In place of calculations or measurements, all entries below give a machine-learned model's estimate of what the named method would yield. Some random noise has been added.

In this work, the segregation energy (energy change on moving the dopant from inside the semiconductor to its most stable interface site) for Ir on Si(001) with substitutional Sn on the Si site at the interface (remark: an idealized interface) at the surrogate r2SCAN level is -0.8 eV.
Q: What is the surrogate r2SCAN energy of segregation (dopant at the optimal interface site minus dopant in the semiconductor) for a single Be atom replacing Si located at the Si(001)/YNi (relaxed from COD 2106095) boundary (remark: an idealized interface)? A: -1.8 eV.
The segregation energy (energy change on moving the dopant from inside the semiconductor to its most stable interface site) that surrogate r2SCAN assigns to Pd at an interstitial site at the plane of contact between TaGe2 and Ge(110) (remark: an idealized interface) is about -1.7 eV.
Entry for one Cr atom in an interstitial position at the interface that Si(111) forms with V3Pt (remark: an idealized interface): surrogate r2SCAN energy of segregation (dopant at the optimal interface site minus dopant in the semiconductor) = -1.5 eV.
For the Pt_i defect at the plane of contact between WSi2 and Si(001) (remark: an idealized interface), we find the surrogate r2SCAN segregation energy (negative when the best interface site is more stable than a site inside the semiconductor) to be -2.38 eV.
Result for Sb occupying one Si site in the interfacial region of NiGe/Si(001) (remark: an idealized interface), surrogate r2SCAN level, interface segregation energy: about -0.5 eV.
The value we adopt for the surrogate r2SCAN segregation energy per atom (most stable interface position minus a position inside the semiconductor) of a single B atom replacing Si at the Ti/SiGe(110) interface (remark: an idealized interface) is -0.7 eV.
The surrogate r2SCAN number for the interface segregation energy of substitutional P at the interface of Ge(110) with an overlayer of Os (hcp) (remark: an idealized interface) is -1.3 eV.
We consider one Hf atom in an interstitial position at the plane of contact between ScIr2 and SiGe(110) (remark: an idealized interface), for which the surrogate r2SCAN solute segregation energy (energy with the dopant at its preferred interface site less that with it in the semiconductor) is about -3.00 eV.
For reference, the surrogate r2SCAN bulk-to-interface transfer energy (dopant energy at the best interface site minus that in the semiconductor) for a single vanadium interstitial located at the Ge(001)/Sc5Si3 boundary (remark: an idealized interface) is -2.8 eV.
